Neural-network predictions:

According to ML-vdW-DF3-opt2, Sm2Al9Au14S21 (space group P-3) (remark: 4f levels left out) has a predicted bandgap energy of 0.00 eV.
According to ML-r²SCAN, ZrMgLaSr<sub>5</sub> (space group No. 55) has a predicted bandgap energy of 0.00 eV.